Machine-learning estimates for known or invented materials (not simulated directly):

crystal & symmetry & system & theory & remark & result \\
\hline
junction between KSb$_{0.75}$Nb$_{0.25}$O$_{3}$ and YLu$_{0.75}$Ga$_{0.25}$O$_{3}$, strained to BaHf$_{0.25}$Ge$_{0.75}$O$_{3}$ (001) & - & - & an ML model of a dielectric-dependent hybrid+SOC & this method failed a lab check & hole barrier from the first layer into the second -0.95 eV \\
monoclinic ZnInSbTe & Cc & - & ML-r2SCAN+rVV10 & - & hole mass 0.33 m_e \\
ZnO (0001)A on Ag$_{2}$BaSnS$_{4}$ (010) & - & - & ML-r2SCAN+rVV10 with HSE06 band edges & - & valence offset (film less substrate) -2.16 eV \\
tetragonal SrCaHgBi & P4/nmm & - & ML-r2SCAN meta-GGA & - & shear modulus 20.5 GPa \\
Sn (100) deposited on PbWO$_{4}$ (101) (scheelite structure) & - & - & ML-r2SCAN+rVV10 with HSE06 band edges & - & electron barrier 1.87 eV \\
melt-quenched amorphous HfO$_{2}$-Lu$_{2}$O$_{3}$-Al$_{2}$O$_{3}$ (28.1 mol% Lu$_{2}$O$_{3}$ and 15.8 mol% Al$_{2}$O$_{3}$, balance HfO$_{2}$) & - & - & ML-r2SCAN with HSE06's shift & a learned potential made the glass; this method failed a lab check & predicted Tauc gap 5.57 eV \\
Hf3NbN4 & Pm-3m & neutral N vacancy, N-rich & ML-r2SCAN meta-GGA & - & formation energy 2.08 eV \\
melt-quenched amorphous Si$_{76}$Fe$_{13}$Ta$_{6}$N$_{5}$ & - & - & ML-r2SCAN meta-GGA & a learned potential made the glass; the modulus is about 15% above a fully relaxed glass's & Young's modulus 124 GPa \\